{"formula": "ordered Cd0.5Zn0.5Se", "sg": "Cm", "case": "indium incorporated on the cadmium sublattice (In_Cd)", "xc": "ML-HSE", "remark": "further charges may be stable", "donor ionization energy (+/0) [eV]": 0.00}
{"formula": "LiBO2", "sg": "I-42d", "case": "Si on B's site", "xc": "ML-r2SCAN with HSE06 band edges", "remark": "further charges may be stable", "donor ionization energy (+/0) [eV]": 1.78}
{"formula": "LiBeP", "sg": "P4/nmm", "case": "sodium incorporated on the lithium sublattice (Na_Li)", "xc": "ML-HSE", "remark": "further charges may be stable", "donor ionization energy (+/0) [eV]": 1.99}
{"formula": "Si3P4", "sg": "P-43m", "case": "boron incorporated on the phosphorus sublattice (B_P)", "xc": "ML-DD-RSH-CAM", "remark": "further charges may be stable", "donor ionization energy (+/0) [eV]": 0.62}